Estimated by a model fitted to DFT

formula & functional & remark & result \\
\hline
Im-3m W(111) on I4/mmm Bi2O2Te(101) & estimated r²SCAN+rVV10 & this method failed a lab check: work of separation & work of separation (WoS) 2.41 J m-2 \\
C-terminated Ti$_{3}$AlC(001) with a tin(100) overlayer & estimated r²SCAN+rVV10 & this method has passed no lab check, and failed one on pairs that react & interfacial cleavage energy 2.14 J m-2 \\
hexagonal Ti$_{3}$Se$_{4}$(10$\bar{1}$0) on orthorhombic zirconium monogermanide (001) & estimated r²SCAN+rVV10 & - & work of separation (WoS) 1.46 J m-2 \\
P-4m2 AlInAs2(112) [zincblende (110)] on Fd-3m ZnRh2O4(110) & estimated r²SCAN+rVV10 & - & work of separation (WoS) 2.81 J m-2 \\